Estimates, from a fitted model

Columns: ML-estimated volume modulus [gigapascals]; ML-estimated formation energy [eV/atom]; ML-estimated modulus of rigidity [GPa]; ML-estimated Debye temperature θ_D [K]
Ho2Os2O7: 198, -2.4, 84, 410
YAl12Ru4: 132, -0.58, 80, 470
Nb21Se8: 177, -0.48, 82, 370
NiCo0.97Rh0.03P: 196, -0.56, 79, 440
GeNiO3: 203, -1.7, 95, 610
BaHO2: 43.3, -2.0, 16.9, 240
BaFe2Ge9: 80, -0.20, 43.8, 300
NaCr3In2S8: 77, -0.9, 30.8, 290
Bi2Cu5F21: 29.7, -1.8, 20.5, 260
HgSe0.46S0.54: 55, -0.23, 15.8, 150
CrBa3Sr2O8: 78, -2.9, 35.7, 320
CsCl3: 8.9, -1.2, 4.29, 130
GePd3: 176, -0.49, 55, 300
InCu5: 122, -0.03, 42.1, 290